Surrogate-model predictions

Q: What does ML-predicted r²SCAN+rVV10 give for a film of Ag (001) on N-ended δ-MoN-type MoN (11−20) (remark: this method has passed no lab check, and failed one on pairs that react)?
A: The work of separation is 1.1 J/m².